{"compound": "AcLuPRhS7", "space_group": "Pm, #6", "system": "neutral vacancy on the Ac sublattice, Ac-rich", "method": "ML-r2SCAN+rVV10", "energy of formation [eV]": 8.75}
{"compound": "BaAuIn2(001) slab", "space_group": "Cmcm, #63", "method": "an ML model of the study of adsorption in HSE06 (starting from r2SCAN's structures)", "E_ads of HCOO (HSE06) [eV]": -2.46}
{"compound": "YPt2Sn(10-11) slab", "space_group": "P6_3/mmc, #194", "method": "ML-r2SCAN+rVV10", "work function φ [eV]": 3.44}
{"compound": "Tc4Si7", "space_group": "Cm, #8", "method": "ML-r²SCAN", "average electron effective mass [m₀]": 1.50}
{"compound": "phosphorene monolayer/Nb (110)", "method": "ML-r2SCAN+rVV10 with HSE06 band edges", "remark": "this method failed a lab check", "Schottky barrier Φn [eV]": 0.60}
{"compound": "amorphous S28As25Ga6Te41", "method": "ML-r²SCAN", "remark": "a learned potential made the glass", "static dielectric constant": 20.0}
{"compound": "Be2GeCN4", "space_group": "I-4", "method": "ML-r²SCAN", "bulk modulus B0 [GPa]": 226}
{"compound": "Zr2Pd3PbC2O16(010) slab", "space_group": "Immm, #71", "method": "ML-r²SCAN", "ionization potential (IP) [eV]": 7.16}